Please note that all values here are machine-learned estimates of the indicated method's results, not actual calculations or measurements. Some random noise has been added.

We consider an iron-on-silicon substitution complexed with a sulfur interstitial defect in beta-Si3N4, for which the estimated HSE06 binding energy E_b for neutral defects (positive = bound) is 2.7 eV.
For hydrogen at the germanium position neighboring zirconium at the germanium position in zinc-blende SiGe (F-43m, alloy with ordered site occupancy), the binding energy Eb (neutral defects, positive means attraction) expected from estimated HSE06 is about 2.14 eV.
According to estimated HSE06, the binding energy of the complex (neutral defects, positive means attraction) for a Mg_Si-Zr_Si pair in Si-I equals 1.81 eV.
Estimated relaxed work of separation for polar orthorhombic hafnia-type hafnium oxide (110) covered first with Ti at 9.6 atoms per nm² and then with tungsten(110) (remark: not checked against measurements) (estimated r²SCAN): 2.4 J m⁻².
